{"formula": "Cd(0001) on KTaO3(110) (cubic perovskite structure)", "xc": "ML-r²SCAN+rVV10 with HSE06 band edges", "electron barrier [eV]": -0.53}
{"formula": "MgAl2O4(001) (spinel type)/Pt3Sn(111) interface", "xc": "ML-r²SCAN+rVV10 with HSE06 band edges", "electron barrier [eV]": 3.86}
{"formula": "Nb2O5(110) (B-type pentoxide type)/NiAl(110) interface", "xc": "ML-r²SCAN+rVV10 with HSE06 band edges", "electron barrier [eV]": 0.69}
{"formula": "CaMoO4(001) (scheelite type)/Ir(111) interface", "xc": "ML-r²SCAN+rVV10 with HSE06 band edges", "electron barrier [eV]": 1.01}
{"formula": "Rh(001) on ZnGa2O4(001) (spinel structure)", "xc": "ML-r²SCAN+rVV10 with HSE06 band edges", "electron barrier [eV]": 1.39}
{"formula": "RuAl(110) on SiO2(110) (rutile structure)", "xc": "ML-r²SCAN+rVV10 with HSE06 band edges", "electron barrier [eV]": 3.63}
{"formula": "ZnO(11−20) (wurtzite type)/CoAl(110) interface", "xc": "ML-r²SCAN+rVV10 with HSE06 band edges", "electron barrier [eV]": -0.10}
{"formula": "Ta(110) on Sr-ended SrSnO3(010) (orthorhombic perovskite structure)", "xc": "ML-r²SCAN+rVV10 with HSE06 band edges", "electron barrier [eV]": -0.26}
{"formula": "ZrO2-terminated BaZrO3(001) (cubic perovskite type)/TiN(001) interface", "xc": "ML-r²SCAN+rVV10 with HSE06 band edges", "electron barrier [eV]": 0.72}
{"formula": "HfO2(001) (baddeleyite structure)/Zn(0001) interface", "xc": "ML-r²SCAN+rVV10 with HSE06 band edges", "electron barrier [eV]": 1.33}
{"formula": "Al2O3(0001) (corundum structure)/Ca(111) interface", "xc": "ML-r²SCAN+rVV10 with HSE06 band edges", "electron barrier [eV]": 2.76}
{"formula": "LiGaO2(100) (β-NaFeO2 type)/Co(0001) interface", "xc": "ML-r²SCAN+rVV10 with HSE06 band edges", "electron barrier [eV]": 1.72}
{"formula": "SiO2(101) (α-cristobalite structure)/Ce(111) interface", "xc": "ML-r²SCAN+rVV10 with HSE06 band edges", "electron barrier [eV]": 2.45}
{"formula": "BeAl2O4(101) (olivine type)/Sb(0001) interface", "xc": "ML-r²SCAN+rVV10 with HSE06 band edges", "electron barrier [eV]": 5.20}
{"formula": "HfO2(−111) (baddeleyite structure)/Cu3Au(111) interface", "xc": "ML-r²SCAN+rVV10 with HSE06 band edges", "electron barrier [eV]": 2.10}
{"formula": "LaPO4(010) (monazite type)/Tl(0001) interface", "xc": "ML-r²SCAN+rVV10 with HSE06 band edges", "electron barrier [eV]": 3.06}